Surrogate-model predictions

- m-hafnium dioxide, Cu_{Hf}–Ca_{Hf} pair: ML-predicted DFT-HSE06 (remark: shallow levels aren't counted) transition level above valence band (-1/-2) 1.66 eV